- dysprosium phosphide Dy₅P₃ (space group P6₃/mcm, #193), (101̄0) surface: ML-r2SCAN+rVV10 vacuum work function 3.53 eV
- KBi₃O₄Br₂ (space group Amm2, #38), Bi diffusion via vacancies, ion charge: 2, path: the easiest: ML-r2SCAN on a learned potential's paths migration barrier 1.79 eV
- Sr4Nb2O9 (space group P-1): ML-r2SCAN meta-GGA static dielectric constant ε_0 26.7
- NaCaP (space group P-3m1), (0001) surface, from the bulk band edges: ML-HSE06 hybrid DFT valence band maximum below the vacuum level 2.99 eV
- Ba0.5Pb0.5Sn0.5Ti0.5O3/KNbO3 on PrScO3(001): an ML model of a dielectric-dependent hybrid + spin-orbit coupling (remark: this method failed a lab check) barrier height for electrons going from the first layer to the second layer -1.38 eV
- P6/mmm HfB2(0001) on Imm2 Cu2SnTe3(101), fit 2: ML-r2SCAN+rVV10 (remark: this method failed a lab check) work per unit area to separate the interface into two free surfaces 2.97 J/m2
- amorphous In57Sn22Ga11Mg10 oxide: ML-r2SCAN+rVV10 (remark: a learned potential made the glass) elastic modulus (E) 115 GPa
- NaTmSi2O6 (space group P-421m): ML-r2SCAN meta-GGA enthalpy of formation -3.18 eV/atom
- gallium iridium zirconium oxide Ga₅IrZr₃O₁₅ (space group P2₁/m, #11): ML-HSEsol enthalpy of formation -2.47 eV/atom
- BaLaPrTiO6 (space group C2/c), (11-1) surface: ML-r2SCAN+rVV10 (remark: 4f levels left out) valence band maximum below the vacuum level 4.87 eV
- tin scandium telluride SnSc₂Te₄ (space group Fd3̄m, #227): ML-r2SCAN+rVV10 isotopically pure average lattice thermal conductivity at 300 K (r2SCAN, BTE) 1.53 W/m-K
- (013)-oriented intermetallic Dy₃Rh₂Ga₉ surface (space group Immm, #71): ML-r2SCAN meta-GGA vacuum work function 3.97 eV
- Pmmn Ag3Sn(100) on P-3m1 La2O3(0001): ML-r2SCAN+rVV10 (remark: this method failed a lab check) work per unit area to separate the interface into two free surfaces 0.69 J/m2
- Ge0.90625Sn0.09375/GaAs0.125P0.5Sb0.375 on Ge(110): ML-HSE06 + spin-orbit coupling (remark: this method failed a lab check) barrier height for electrons going from the first layer to the second layer 0.42 eV
- InGaSb₂(100) [zincblende (110)]/InGaAs₂(001) [zincblende (100)]: ML-r2SCAN+rVV10 with HSE06 band edges barrier height for holes going from the film to the substrate 0.33 eV
- cobalt indium rhodium oxide CoIn₃RhO₁₂ (space group P1̄, #2): ML-r2SCAN+U predicted energy gap 0.29 eV
- ZnGeN₂(100)/Si₂N₂O(110): ML-r2SCAN+rVV10 with HSE06 band edges barrier height for holes going from the film to the substrate 0.89 eV
- Cu₃VSe₄(110) on tetragonal PbTiO₃(100): ML-r2SCAN+rVV10 (remark: this method failed a lab check) work per unit area to separate the interface into two free surfaces 0.81 J/m2
- Hf2CuAl4 (space group Cmcm), (061) surface: ML-r2SCAN meta-GGA surface energy γ 1.77 J/m2
- intermetallic La₄Nb₅Cr (space group P4/mmm, #123): ML-r2SCAN meta-GGA ω_p 3.78 eV
- MnC4 (space group P-43m), at 300 K: ML-r2SCAN meta-GGA lattice contribution to thermal conductivity in the isotopically pure limit 14.8 W/m-K
- junction between In₀.₀₆₂₅Ga₀.₉₃₇₅As₀.₁₈₇₅P₀.₈₁₂₅ and InAlP (In content 56.25%) on GaAs₀.₉₃₇₅Sb₀.₀₆₂₅(001): ML-HSE06 + spin-orbit coupling (remark: this method failed a lab check) barrier height for electrons going from the first layer to the second layer 0.09 eV
- Mg₂GaSbN₄ (space group Pc, #7): ML-r2SCAN meta-GGA clamped-ion permittivity ε_∞ computed with the r2SCAN functional 5.07
- intermetallic TmNb₉Cd₃W₃ (space group Immm, #71): ML-DFT-LDA bulk modulus K 161 GPa
- Pbcn W2C(101) on P63/mmc BN(0001): ML-r2SCAN+rVV10 with HSE06 band edges (remark: this method failed a lab check) electron Schottky barrier 2.10 eV
- W₀.₇₉C₀.₁₇Nb₀.₀₄ metallic glass: ML-r2SCAN meta-GGA (remark: a learned potential made the glass; the modulus is about 15% above a fully relaxed glass's) elastic modulus (E) 241 GPa
- sodium copper cadmium fluoride Na₃CuCd₂F₉ (space group P1̄, #2): ML-r2SCAN meta-GGA enthalpy of formation -2.52 eV/atom
- Cu2HgGeS4 (space group I-42m), Sb on Ge's site, in the growth that favours it most: ML-r2SCAN with HSE06 band edges (remark: further charges may be stable) formation energy ΔE_f with the Fermi level at the center of the bandgap 1.08 eV
- Fr₄Cs₂H₆Se₃S₃ (space group P2₁/m, #11), at 300 K: ML-r2SCAN meta-GGA lattice contribution to thermal conductivity in the isotopically pure limit 0.34 W/m-K
- neodymium copper sulfide NdCuS₂ (space group P2₁/c, #14), Sb atom occupying a S lattice site: ML-r2SCAN with HSE06 band edges (remark: further charges may be stable; 4f levels left out) (0/1-) thermodynamic transition level above the valence band edge 0.68 eV
- ZrS₃ monolayer/NiSi₂(111) interface: ML-r2SCAN+rVV10 unrelaxed W_sep 0.37 J/m2
- Fe₃CoNi₂Ir₄Pd₆ (space group P4/nmm, #129): ML-r2SCAN meta-GGA bulk modulus K 222 GPa